Crystal & Method & Remark & Work of separation (WoS) [J/m^2] \\
\hline
NaCl (001) (rock salt structure) with a Cr (110) overlayer & ML-r²SCAN+rVV10 & this method failed a lab check & 0.45 \\
Na(110) on RhSi(110) (FeSi structure) & ML-r²SCAN+rVV10 & this method failed a lab check & 1.54 \\
Ga(010) on IrSi(011) (MnP structure) & ML-r²SCAN+rVV10 & this method failed a lab check & 2.38 \\
BaF$_{2}$ (110) (fluorite structure) with a Nb (110) overlayer & ML-r²SCAN+rVV10 & this method failed a lab check & 0.62 \\
Si-terminated W$_{5}$Si$_{3}$ (110) (W5Si3 structure) with a CuPd (110) overlayer & ML-r²SCAN+rVV10 & this method failed a lab check & 3.54 \\
Al3Sc(111) on Sr-ended SrZrO3(010) (orthorhombic perovskite structure) & ML-r²SCAN+rVV10 & this method failed a lab check & 1.03 \\
YTaO$_{4}$ (010) (M′-fergusonite structure) with an Os (0001) overlayer & ML-r²SCAN+rVV10 & this method failed a lab check & 0.91 \\
Co-terminated CoSi (111) (FeSi structure) with a Nb (110) overlayer & ML-r²SCAN+rVV10 & this method failed a lab check & 4.41 \\
Pt3Sn(111) on Al2O3(11−20) (corundum structure) & ML-r²SCAN+rVV10 & this method failed a lab check & 1.10 \\
TiO$_{2}$ (101) (rutile structure) with an AgMg (110) overlayer & ML-r²SCAN+rVV10 & this method failed a lab check & 1.37 \\
HfGeO$_{4}$ (001) (scheelite structure) with a Cd (0001) overlayer & ML-r²SCAN+rVV10 & this method failed a lab check & 0.45 \\
Sr(111) on Y-ended YB2(11−21) (aluminium diboride structure) & ML-r²SCAN+rVV10 & this method failed a lab check & 1.25 \\
Ti-terminated Ti$_{2}$AlN (0001) (211 MAX structure) with a Ta (110) overlayer & ML-r²SCAN+rVV10 & this method failed a lab check & 5.19 \\
Ga$_{2}$O$_{3}$ (100) (β-gallia structure) with a Ca (111) overlayer & ML-r²SCAN+rVV10 & this method failed a lab check & 1.59 \\
Os(0001) on YF3(001) (β-YF3 structure) & ML-r²SCAN+rVV10 & this method failed a lab check & 0.75 \\
Ta-terminated TaN (0001) (tungsten carbide structure) with a Ba (110) overlayer & ML-r²SCAN+rVV10 & this method failed a lab check & 2.11 \\